Estimates from a network trained on simulations for known or invented materials.

Task: estimate the ML-r²SCAN result for a (110) slab of Zn2InSc2 (I4/mmm).
Answer: specific surface energy 1.2 J/m²

Q: What does ML-r²SCAN give for Mn-doped Mo at 600 K?
A: The grain boundary segregation free energy is -0.4 eV.

Q: What does ML-r²SCAN+rVV10 with HSE06 band edges give for monolayer GeS on As(01-12) (remark: this method failed a lab check)?
A: The electron barrier height is 1.3 eV.

Task: estimate the ML-r²SCAN+rVV10 result for C9H6N12Si4Zn4 (R3m) (remark: without LO-TO splitting).
Answer: highest optical phonon frequency at Γ 3327 cm-1